Calculated results with some random noise added

| Formula | Space group | Case | Theory | Remark | Result |
|---|---|---|---|---|---|
| m-HfO2 | - | nearest-neighbor pair of an oxygen interstitial and a tin atom occupying a hafnium site | approximate HSE06 | - | +2/+1 thermodynamic level (from VBM) 1.03 eV |
| α-Al2O3 | - | missing O atom beside the Al vacancy | approximate HSE06 | v_Al can rearrange into a lower defect | E_B (neutral) 7.8 eV |
| fluorite CaF2 | - | vacancy of F next to a vacancy of F | approximate HSE06 | - | pair binding energy at total charge -1 0.05 eV |
| CdTe | F-43m | Na in interstitial configuration in the +1 charge state, zinc-blende | approximate HSE06 | - | migration barrier (in all three dimensions) 0.75 eV |